Neural-network predictions for real and hypothetical materials (not first-principles results)

ML-r2SCAN+rVV10 run on bilayer MgSbSe3 (remark: this method failed a lab check) finished: work of separation = 0.29 J/m²
ML-r2SCAN+rVV10 run on bilayer NbSeS (remark: this method failed a lab check) finished: work of separation = 0.37 J/m²
ML-r2SCAN+rVV10 run on BL SnTe2 (remark: this method failed a lab check) finished: work of separation = 0.32 J/m²
ML-r2SCAN+rVV10 run on BL Li2S (remark: this method failed a lab check) finished: work of separation = 0.30 J/m²
ML-r2SCAN+rVV10 run on BL OsSeS (remark: this method failed a lab check) finished: work of separation = 0.44 J/m²
ML-r2SCAN+rVV10 run on BL InSnTe (remark: this method failed a lab check) finished: work of separation = 0.25 J/m²
ML-r2SCAN+rVV10 run on BL YTe3 (remark: this method failed a lab check) finished: work of separation = 0.38 J/m²
ML-r2SCAN+rVV10 run on BL TaSe2Cl2 (remark: this method failed a lab check) finished: work of separation = 0.23 J/m²
ML-r2SCAN+rVV10 run on BL Fe3S4 (remark: this method failed a lab check) finished: work of separation = 0.38 J/m²
ML-r2SCAN+rVV10 run on BL HgBi2Se4 (remark: this method failed a lab check) finished: work of separation = 0.37 J/m²
ML-r2SCAN+rVV10 run on BL Cr(OH)2 (remark: this method failed a lab check) finished: work of separation = 0.70 J/m²
ML-r2SCAN+rVV10 run on BL Nb2Te (remark: this method failed a lab check) finished: work of separation = 0.52 J/m²